Surrogate-model predictions

ML-predicted HSE06 gives interstitial Ga (Ga_{i}) diffusion in In2O3 [Ia-3] (bixbyite, singly positive) a migration barrier of 1.05 eV. ML-predicted HSE06 predicts that In on Zr's site next to Sc on Zr's site in monoclinic ZrO2 [P21/c] (remark: shallow levels aren't counted) has a transition level below conduction band (0/-2) of 4.04 eV.